Estimates for ideal, clean interfaces

compound, functional, remark, separation work [J m⁻²]
hexagonal HfB2 (0001) on hexagonal Ta3AlC2 (0001), ML-r2SCAN+rVV10, -, 7.79
P63/mmc Sm(0001) on R-3m Bi2Te3(0001), ML-r2SCAN+rVV10, this method failed a lab check: work of separation, 1.63
orthorhombic SrSn (001) on tetragonal MnIr (101), ML-r2SCAN+rVV10, -, 1.95
P-3m1 TiTe2(0001) on Pm-3m NbIr3(110), ML-r2SCAN+rVV10, -, 2.07
cubic BN (110) on rhombohedral Sb2Te3 (0001), ML-r2SCAN+rVV10, -, 0.33
cubic LuS (100) on monoclinic CaGa4O7 (110), ML-r2SCAN+rVV10, this method failed a lab check: work of separation, 2.07
TaN (10-11) (P-62m) on cubic K (100), ML-r2SCAN+rVV10, -, 0.92
cubic YPt3 (110) on orthorhombic SrZnO2 (001), ML-r2SCAN+rVV10, this method failed a lab check: work of separation, 2.19